crystal & symmetry & case & functional & phonon frequency below which 90% of the heat is carried [1/cm] \\
\hline
GaSnGeMoO4F7 & Cc & at 300 K & ML-r2SCAN & 197 \\
triclinic MnC6O6N2H6S2F6 & P-1 & for T = 300 K & ML-r2SCAN+U & 148 \\
CuInSeS & I41/amd & at 300 K & ML-r2SCAN+rVV10 & 64 \\
trigonal Rb2RhF6 & P-3m1 & for T = 300 K & ML-r2SCAN & 153 \\